Learned estimates of DFT results for materials that may not exist (not simulated directly):

## orthorhombic NiSi(001)/hexagonal Be(0001) stack
ML-r2SCAN+rVV10 results
remark: this method failed a lab check
ideal work of separation: 2.72 J m⁻²

## InxGa1−xAs (x = 0.75)/In0.875Ga0.125As0.4375P0.5625 heterojunction, pseudomorphic on InP(110)
ML-HSE06+SOC results
remark: this method failed a lab check
valence band lineup (In0.75Ga0.25As measured from In0.875Ga0.125As0.4375P0.5625): 0.29 eV

## a-Te75Ge12Se8Si5
ML-r2SCAN with HSE06's shift results
remark: a learned potential made the glass; this method failed a lab check
estimated optical band gap (Tauc): 0.68 eV

## lanthanum zinc titanium oxide La2ZnTiO6 (space group P21/c, No. 14), Mg replacing La, in the growth that favours it most
ML-r2SCAN with HSE06 band edges results
remark: further charges may be stable
formation energy (E_F = E_g/2): 1.04 eV

## amorphous B38Al32Zr30 oxynitride with 43% N
ML-r2SCAN meta-GGA results
remark: a learned potential made the glass
ε_s: 12.9

## TaNiAg7Te2Pt6 (space group P1, No. 1)
ML-r2SCAN+rVV10 results
formation energy per atom: -0.16 eV atom⁻¹

## rubidium copper uranium selenide RbCuUSe3 (space group Cmcm, No. 63)
ML-r2SCAN+rVV10 results
modulus of rigidity: 20.4 GPa

## monolayer SnSe2 on Co(10-10)
ML-r2SCAN+rVV10 with HSE06 band edges results
remark: this method failed a lab check
barrier height Φ_Bn: 0.33 eV